Estimates, from a fitted model

Columns: ML-estimated energy gap [eV]; ML-estimated highest phonon frequency [cm⁻¹]; ML-estimated thermal conductivity [W/(m K)]; ML-estimated bulk modulus [GPa]; ML-estimated formation enthalpy [eV per atom]
SrHfGe2O7 5.28 919 2.6 111 -2.77
Li2SrGeSe4 2.54 376 1.5 35.9 -1.28
Ga0.05O2Ti0.95 3.28 825 5.5 202 -3.23
Sr3Dy2P4S16 3.14 578 1.0 38.2 -1.33
KSm2CuSe4 1.57 197 1.3 47.0 -1.70
RbNiI3 1.48 209 0.67 15.7 -0.86
ZnSn0.1Ge0.9P2 1.95 398 19 78 -0.27
Zn2CuHgPS5 2.39 516 1.0 70 -0.58